{"compound": "Fe6TiSi5", "space_group": "Immm", "method": "ML-DFT-r2SCAN", "bulk modulus B0 [GPa]": 266}
{"compound": "Cu3FePd8", "space_group": "P1", "method": "ML-DFT-r2SCAN", "bulk modulus B0 [GPa]": 177}
{"compound": "Ag3Zn3LuEr", "space_group": "I-4m2", "method": "ML-DFT-r2SCAN", "bulk modulus B0 [GPa]": 89}
{"compound": "Ba3Zn2In2Ge4", "space_group": "P-3m1", "method": "ML-DFT-r2SCAN", "bulk modulus B0 [GPa]": 45}
{"compound": "LaAu2AlSn", "space_group": "I-4m2", "method": "ML-DFT-r2SCAN", "bulk modulus B0 [GPa]": 97}
{"compound": "La2K2S3", "space_group": "R-3m", "method": "ML-r2SCAN+rVV10", "bulk modulus B0 [GPa]": 25}
{"compound": "CaLaIrSn", "space_group": "Pnma", "method": "ML-DFT-r2SCAN", "bulk modulus B0 [GPa]": 62}
{"compound": "Mg3Rh2PdZn2Al", "space_group": "Amm2", "method": "ML-DFT-r2SCAN", "bulk modulus B0 [GPa]": 110}